Machine-learning estimates, not calculations

{"formula": "Bi2Te2Se(0001)/Li2O(111)", "xc": "ML-predicted r²SCAN+rVV10", "work of separation W_sep [J m-2]": 0.27}
{"formula": "Mo3Si(100)/ThN(100)", "xc": "ML-predicted r²SCAN+rVV10", "work of separation W_sep [J m-2]": 2.68}
{"formula": "CuBS2(101)/RbO(011)", "xc": "ML-predicted r²SCAN+rVV10", "work of separation W_sep [J m-2]": 0.68}
{"formula": "RuAl(100)/AlSb(111)A", "xc": "ML-predicted r²SCAN+rVV10", "remark": "this method failed a lab check: work of separation", "work of separation W_sep [J m-2]": 4.37}
{"formula": "Im-3m Ra(110) on Fm-3m Yb(100)", "xc": "ML-predicted r²SCAN+rVV10", "work of separation W_sep [J m-2]": 0.9}
{"formula": "P4/mbm Nb3Si2(110) on P63/mmc RhTe(10-10)", "xc": "ML-predicted r²SCAN+rVV10", "work of separation W_sep [J m-2]": 3.02}
{"formula": "P-6m2 MoC(10-10) on I-42m Ag2ZnSnS4(103)", "xc": "ML-predicted r²SCAN+rVV10", "remark": "this method failed a lab check: work of separation", "work of separation W_sep [J m-2]": 1.6}
{"formula": "P63/mmc TaS2(0001) on Cmcm YGe3(010)", "xc": "ML-predicted r²SCAN+rVV10", "work of separation W_sep [J m-2]": 2.67}